Crystal & Symmetry & Method & Result \\
\hline
BaTaNbO$_{6}$ & P3 & ML-r2SCAN & electronic permittivity by r2SCAN 3.8 \\
Cd$_{2}$SnO$_{4}$ & P4$_{3}$22 & ML-HSE06 & electronic permittivity 4.0 \\
AgC$_{4}$N$_{3}$ & Ima2 & ML-r²SCAN and r²SCAN+rVV10 & electronic permittivity 3.3 \\
RaP$_{2}$O$_{6}$ & P2$_{1}$/c & ML-HSE06 & electronic permittivity 2.5 \\
RaSnTeO$_{6}$ & P312 & ML-r2SCAN & electronic permittivity 3.2 \\
Ag$_{2}$Hg$_{2}$SiS$_{5}$ & C2/m & ML-HSE06 & electronic permittivity 6.4 \\
CdGeNa₂S₃Se & #8 & ML-r2SCAN & electronic permittivity by r2SCAN 4.6 \\
BaGd$_{2}$As$_{2}$O & P6$_{3}$mc & ML-r²SCANh & electronic permittivity 8 \\
Ba2Nb2TeO10 & Pbca & ML-r2SCAN & electronic permittivity 3.9 \\
CaTeSe2 & Pm & ML-r²SCAN and r²SCAN+rVV10 & electronic permittivity 13 \\
Ba$_{3}$ZnO$_{4}$ & I$\bar{4}$3d & ML-HSE06, on the structure from r²SCAN+U & electronic permittivity in HSE06 3.7 \\
Sc$_{4}$SbAs$_{3}$O$_{16}$ & P2$_{1}$ & ML-r2SCAN & electronic permittivity by r2SCAN 4.1 \\
Mg$_{2}$InVN$_{4}$ & I$\bar{4}$2m & ML-HSE06 & electronic permittivity 5.7 \\
Be$_{3}$B$_{13}$As$_{15}$ & R3m & ML-r2SCAN & electronic permittivity by r2SCAN 10 \\
ScAgOTe & P4/nmm & ML-r2SCAN & electronic permittivity 9 \\
CaSc$_{2}$Se$_{4}$ & Cmm2 & ML-r2SCAN & electronic permittivity 7.6 \\
Ta$_{3}$V$_{9}$Te$_{2}$O$_{34}$ & P$\bar{1}$ & ML-r2SCAN & electronic permittivity 4.9 \\
Al2SeS5 & P21/c & ML-r2SCAN & electronic permittivity by r2SCAN 5.0 \\
AlZnBiO$_{4}$ & Cc & ML-HSE06 & electronic permittivity 3.9 \\
AgMg$_{2}$F$_{5}$ & Cmcm & ML-HSE06 & electronic permittivity 2.1 \\
Ca$_{3}$PCl$_{3}$ & Fdd2 & ML-r²SCAN and r²SCAN+rVV10 & electronic permittivity 4.0 \\
K$_{3}$BS$_{3}$O$_{12}$ & P1 & ML-r2SCAN & electronic permittivity 2.2 \\
Ag2NiSiO4 & C2 & ML-r2SCAN & electronic permittivity 4.8 \\
MnFe$_{3}$O$_{4}$ & P$\bar{1}$ & ML-HSE06 & electronic permittivity 5.3 \\
CaB$_{2}$Se$_{4}$ & P2$_{1}$ & ML-r2SCAN & electronic permittivity by r2SCAN 6.1 \\
CdGeN2 & I-42d & ML-r2SCAN & electronic permittivity 6.3 \\
(NH$_{4}$)$_{2}$CO$_{3}$·H$_{2}$O & Pnma & ML-r2SCAN & electronic permittivity 2.3 \\
SnGeO3 & P2/c & ML-r2SCAN & electronic permittivity by r2SCAN 4.2 \\
Zn6Te4SeS & C2 & ML-r2SCAN & electronic permittivity by r2SCAN 7.4 \\
Zn$_{3}$Ga$_{3}$H$_{26}$C$_{33}$N$_{15}$ & P2$_{1}$/c & ML-r²SCAN and r²SCAN+rVV10 & electronic permittivity 2.7 \\
Cs$_{3}$Sr$_{2}$PaS$_{6}$ & C2/m & ML-r2SCAN & electronic permittivity by r2SCAN 4.2 \\
Ag$_{2}$As$_{2}$O$_{7}$ & C2/c & ML-r2SCAN & electronic permittivity by r2SCAN 5.2 \\